Surrogate-model predictions

Task: estimate the ML-r2SCAN result for amorphous Ta<sub>2</sub>O<sub>5</sub>–SiO<sub>2</sub>–Sc<sub>2</sub>O<sub>3</sub> (44.8 mol% Ta<sub>2</sub>O<sub>5</sub>, 50.7 mol% SiO<sub>2</sub>, 4.5 mol% Sc<sub>2</sub>O<sub>3</sub>) (remark: a learned potential made the glass).
Answer: E<sub>form</sub> -2.97 eV per atom

Q: What does ML-r2SCAN give for the (11-20) surface of Ga5FeCo3Ru3 [P3m1]?
A: The workfunction is 4.76 eV.

Task: estimate the ML-r2SCAN+rVV10 result for rhombohedral HgIn (10-14)/cubic CdS (110) (remark: this method failed a lab check).
Answer: work of separation W<sub>sep</sub> 0.65 J/m²

Q: What does ML-r2SCAN give for triclinic Na<sub>2</sub>La<sub>2</sub>HfVSiO<sub>10</sub> [P1]?
A: The optical permittivity ε<sub>opt</sub> is 4.22.

Q: What does ML-r2SCAN give for a Hf<sub>2</sub>Pd/InAlP<sub>2</sub> (001) Schottky contact?
A: The interface energy E<sub>int</sub> is -0.07 J/m².

Task: estimate the ML-r2SCAN+rVV10 with HSE06 band edges result for orthorhombic Ca<sub>2</sub>Si (100) with an orthorhombic TaNi<sub>3</sub> (010) overlayer, fit 2 (remark: this method failed a lab check).
Answer: electron Schottky barrier 0.26 eV

Task: estimate the ML-r2SCAN+rVV10 result for melt-quenched amorphous aluminum silicon yttrium boron oxynitride (Si/(Al+Si+Y+B) = 0.38, Y/(Al+Si+Y+B) = 0.12, B/(Al+Si+Y+B) = 0.05, N/(N+O) = 0.26) (remark: a learned potential made the glass).
Answer: density 3.19 g cm⁻³

Task: estimate the ML-r2SCAN+rVV10 result for trigonal SnSe<sub>2</sub> (0001)/cubic Ge (100), fit 4 (remark: this method failed a lab check).
Answer: work of separation W<sub>sep</sub> 1.02 J/m²

Q: What does ML-r2SCAN+rVV10 with HSE06 band edges give for HfO<sub>2</sub> (010) (Pbca) on top of cubic CeO<sub>2</sub> (110)?
A: The barrier height for holes going from HfO<sub>2</sub> to CeO<sub>2</sub> is 0.04 eV.

Q: What does ML-r2SCAN+rVV10 with HSE06 band edges give for cubic BN (100) on top of tetragonal Tb<sub>2</sub>O<sub>2</sub>Te (101), fit 2 (remark: 4f levels left out)?
A: The barrier height for holes going from BN to Tb<sub>2</sub>O<sub>2</sub>Te is -1.12 eV.

Q: What does ML-r2SCAN+rVV10 give for amorphous In<sub>51</sub>Nb<sub>6</sub>S<sub>43</sub> (at.%) (remark: a learned potential made the glass)?
A: The E-modulus is 44.3 GPa.

Task: estimate the ML-r2SCAN result for Ca3YNi8 [P4132].
Answer: formation enthalpy -0.17 eV per atom

Q: What does ML-r2SCAN give for amorphous SiO<sub>2</sub>–Ta<sub>2</sub>O<sub>5</sub>–MgO (50.9 mol% SiO<sub>2</sub>, 21.2 mol% Ta<sub>2</sub>O<sub>5</sub>, 27.9 mol% MgO) (remark: a learned potential made the glass)?
A: The predicted band gap including tail states is 3.89 eV.

Q: What does ML-r2SCAN give for dilute-limit Mg incorporation in fcc gold?
A: The enthalpy of solution from the pure element is -1.63 eV.

Task: estimate the ML-GW (G₀W₀@r2SCAN) result for tetragonal LaNaOS [P4/nmm].
Answer: predicted E<sub>g</sub> 4.93 eV

Q: What does ML-r2SCAN+rVV10 give for tetragonal ordered Hf<sub>0.5</sub>Zr<sub>0.5</sub>SnPtCl<sub>12</sub> [I-4m2]?
A: The hole effective mass is 6.0 mₑ.

Task: estimate the ML-r2SCAN+rVV10 result for amorphous Ga<sub>28</sub>Se<sub>31</sub>H<sub>41</sub> (at.%) (remark: a learned potential made the glass).
Answer: E<sub>form</sub> -0.49 eV per atom

Q: What does ML-r2SCAN+rVV10 give for amorphous Sn<sub>19</sub>Si<sub>27</sub>As<sub>20</sub>Sb<sub>34</sub> (at.%) (remark: a learned potential made the glass)?
A: The E-modulus is 44.9 GPa.

Q: What does ML-r2SCAN give for ZrNbSi2 [P-6m2]?
A: The predicted E<sub>g</sub> is 0.00 eV.

Q: What does ML-r2SCAN+rVV10 give for Cmcm Pd3Te2(010) on P-421m AgYTe2(101) (remark: this method failed a lab check)?
A: The work of separation W<sub>sep</sub> is 1.10 J/m².

Task: estimate the ML-r2SCAN result for monoclinic CaAlCd<sub>2</sub>SiNO<sub>5</sub> [P2<sub>1</sub>/c].
Answer: modulus of rigidity (G) 44.7 GPa

Q: What does ML-r2SCAN+rVV10 give for triclinic C<sub>32</sub>H<sub>28</sub>CuS<sub>4</sub>O<sub>8</sub> [P-1]?
A: The formation enthalpy is -0.20 eV per atom.

Task: estimate the ML model of a learned potential result for amorphous Ta<sub>2</sub>O<sub>5</sub>–La<sub>2</sub>O<sub>3</sub> (70 mol% Ta<sub>2</sub>O<sub>5</sub>, 30 mol% La<sub>2</sub>O<sub>3</sub>).
Answer: density 6.09 g cm⁻³

Q: What does ML-RPBE give for the (110) facet of cubic Mg<sub>2</sub>Ag<sub>3</sub>Sn<sub>5</sub>Ir<sub>4</sub>Rh<sub>6</sub> [Fm-3m]?
A: The hydrogen adsorption energy calculated with the RPBE functional is -0.66 eV.